A machine-learned model estimated all of the following values to approximate the stated functional; they are not calculations or measurements. Some random noise has been added.

Within the surrogate r2SCAN+rVV10 approximation, the relaxed work of separation (cost per unit area of detaching the film, with the impurity on the more favourable face) for Sn(100) on ReB2(11-20) (rhenium diboride structure) with C at a dose of 7.1e14 cm^-2 between them (remark: this method has passed no lab check, and failed one on pairs that react) takes the value 1.5 J/m2.
For the nearest-neighbour pair of a substitutional Co atom and interstitial Na in silicon, we find the surrogate HSE06 pair binding energy (neutral charge states, negative if unbound) to be 1.55 eV.
Going by surrogate r2SCAN+rVV10, the work of adhesion (energy per area to part the interface into relaxed surfaces, leaving the impurity where the energy is lower) for rhombohedral oxyfluoride-type YOF(0001) covered first with 5.8e14 Mg atoms per square centimetre and then with Mg(0001) (remark: this method failed a lab check: a work of adhesion's change between two substrates) should be 0.7 J/m².
Our surrogate HSE06 estimate of the binding energy for the Mn_Ge substitutional defect with B on the Ge sublattice as its nearest neighbour in SiGe (F-43m) (remark: all defects neutral) is 0.6 eV.
The predicted total neutral-cluster binding energy for the vacancy-dopant cluster Al2SeV in Ge, using surrogate HSE06, is 3.2 eV.
